Rough figures, taken from calculations and perturbed at random

Task: estimate the approximate HSE06 hybrid DFT result for a fluorine interstitial defect paired with carbon-site sulfur in 4H-SiC (P63mc).
Answer: E_CBM - E(+/0) 0.43 eV

Task: estimate the approximate HSE06 hybrid DFT result for Y on Al's site next to interstitial O in α-Al2O3 (R-3c).
Answer: E_CBM - E(2+/+) 7.93 eV

Q: What does approximate HSE06 hybrid DFT give for a hydrogen interstitial defect paired with a silicon monovacancy in zinc-blende Si0.5Ge0.5 (compositionally ordered alloy)?
A: The E_CBM - E(+/0) is 1.09 eV.